Wherever a method is named below, the value is a machine-learned estimate of what it would give, not a calculation or measurement. Some random noise has been added.

In this work, the dopant segregation energy (positive if the dopant prefers the semiconductor interior to every interface site) for the carbon interstitial at the interface of Mo3Ge (A15) on Si(111) (remark: an idealized interface) at the estimated r2SCAN level is -1.8 eV.
Within estimated r2SCAN, the energy of segregation (dopant at the optimal interface site minus dopant in the semiconductor) for the silver interstitial at the interface that Si(001) forms with BaSi6 (remark: an idealized interface) comes to -2.77 eV.
In the estimated HSE06 description of a substitutional sodium impurity at the cadmium site next to a substitutional bromine impurity at the tellurium site in zinc blende CdTe, the pairing energy (positive if bound) for neutral defects is about 2.4 eV.
The value we adopt for the estimated r2SCAN interface segregation energy (referenced to the dopant inside the semiconductor, negative if the best interface site attracts it) of nitrogen at an interstitial site at the interface between amorphous Ta0.7Ga0.3O2.2 and Si(001) (remark: an idealized interface; a learned potential made the glass) is about -0.94 eV.
For Cl on O's site next to Mg on N's site in Si2N2O (Cmc21), the binding energy Eb (> 0 is attractive) for neutral pair from neutral constituents at the estimated HSE06 level of theory is 4.2 eV.
If estimated r2SCAN is used for Pt(111) deposited over 0.40 ML of chlorine on rutile-type RuO2(100) (remark: not checked against measurements), the resulting relaxed work of separation (impurity left on the energetically preferred surface) is about 0.2 J/m2.
